{"formula": "Si0.5Ge0.4375Sn0.0625/Si on Si0.25Ge0.75(001)", "xc": "ML-HSE06 with spin–orbit coupling", "remark": "this method failed a lab check", "valence band offset (Si0.5Ge0.4375Sn0.0625 relative to Si) [eV]": 0.28}
{"formula": "interface of GaAs with In0.625Ga0.375As0.5P0.5, pseudomorphic on GaAs(001)", "xc": "ML-HSE06 with spin–orbit coupling", "remark": "this method failed a lab check", "valence band offset (GaAs relative to In0.625Ga0.375As0.5P0.5) [eV]": 0.06}
{"formula": "interface of InGaP (50% In) with InAlP (81.25% In), pseudomorphic on Si(001)", "xc": "ML-HSE06 with spin–orbit coupling", "remark": "this method failed a lab check", "valence band offset (In0.5Ga0.5P relative to In0.8125Al0.1875P) [eV]": -0.02}
{"formula": "interface of In0.5625Al0.4375As0.875Sb0.125 with In0.1875Al0.5625Ga0.25As0.375Sb0.625, pseudomorphic on In0.8125Ga0.1875P(001)", "xc": "ML-HSE06 with spin–orbit coupling", "remark": "this method failed a lab check", "valence band offset (In0.5625Al0.4375As0.875Sb0.125 relative to In0.1875Al0.5625Ga0.25As0.375Sb0.625) [eV]": -0.41}
{"formula": "interface of Hg0.5625Cd0.4375S0.375Te0.625 with ZnMgSe (50% Zn), pseudomorphic on GaAs(110)", "xc": "ML-HSE06 with spin–orbit coupling", "remark": "this method failed a lab check", "valence band offset (Hg0.5625Cd0.4375S0.375Te0.625 relative to Zn0.5Mg0.5Se) [eV]": 1.55}
{"formula": "CdSe/CdS0.0625Se0.9375 on InP(001)", "xc": "ML-HSE06 with spin–orbit coupling", "remark": "this method failed a lab check", "valence band offset (CdSe relative to CdS0.0625Se0.9375) [eV]": 0.03}
{"formula": "interface of In0.6875Al0.3125As0.25Sb0.75 with ZnTe, pseudomorphic on GaSb(001)", "xc": "ML-HSE06 with spin–orbit coupling", "remark": "this method failed a lab check", "valence band offset (In0.6875Al0.3125As0.25Sb0.75 relative to ZnTe) [eV]": 0.63}
{"formula": "Ge0.90625Sn0.09375/MgS on Si0.75Ge0.25(001)", "xc": "ML-HSE06 with spin–orbit coupling", "remark": "this method failed a lab check", "valence band offset (Ge0.90625Sn0.09375 relative to MgS) [eV]": 2.54}
{"formula": "interface of InP with In0.6875Al0.3125As0.125P0.875, pseudomorphic on GaAs(110)", "xc": "ML-HSE06 with spin–orbit coupling", "remark": "this method failed a lab check", "valence band offset (InP relative to In0.6875Al0.3125As0.125P0.875) [eV]": 0.18}
{"formula": "interface of ZnCdSe (31.25% Zn) with In0.875Ga0.125As0.5P0.5, pseudomorphic on ZnS0.4375Te0.5625(001)", "xc": "ML-HSE06 with spin–orbit coupling", "remark": "this method failed a lab check", "valence band offset (Zn0.3125Cd0.6875Se relative to In0.875Ga0.125As0.5P0.5) [eV]": -0.64}
{"formula": "interface of MgSe with Zn0.4375Cd0.5Mg0.0625Se, pseudomorphic on Zn0.125Cd0.875Se(001)", "xc": "ML-HSE06 with spin–orbit coupling", "remark": "this method failed a lab check", "valence band offset (MgSe relative to Zn0.4375Cd0.5Mg0.0625Se) [eV]": -0.78}
{"formula": "interface of Al0.5Ga0.5As0.625Sb0.375 with In0.5Ga0.5As0.3125P0.6875, pseudomorphic on In0.8125Ga0.1875P(001)", "xc": "ML-HSE06 with spin–orbit coupling", "remark": "this method failed a lab check", "valence band offset (Al0.5Ga0.5As0.625Sb0.375 relative to In0.5Ga0.5As0.3125P0.6875) [eV]": 0.40}
{"formula": "interface of AlGaAs (12.5% Al) with AlP, pseudomorphic on GaAs(001)", "xc": "ML-HSE06 with spin–orbit coupling", "remark": "this method failed a lab check", "valence band offset (Al0.125Ga0.875As relative to AlP) [eV]": 0.86}
{"formula": "interface of GaAs with ZnS0.625Se0.1875Te0.1875, pseudomorphic on In0.25Al0.75As(001)", "xc": "ML-HSE06 with spin–orbit coupling", "remark": "this method failed a lab check", "valence band offset (GaAs relative to ZnS0.625Se0.1875Te0.1875) [eV]": 0.72}
{"formula": "interface of SiGe (87.5% Ge) with AlGaAs (12.5% Al), pseudomorphic on In0.0625Al0.9375Sb(001)", "xc": "ML-HSE06 with spin–orbit coupling", "remark": "this method failed a lab check", "valence band offset (Si0.125Ge0.875 relative to Al0.125Ga0.875As) [eV]": 0.45}
{"formula": "Al0.5625Ga0.4375Sb/HgS0.6875Se0.125Te0.1875 on GaSb(001)", "xc": "ML-HSE06 with spin–orbit coupling", "remark": "this method failed a lab check", "valence band offset (Al0.5625Ga0.4375Sb relative to HgS0.6875Se0.125Te0.1875) [eV]": 0.51}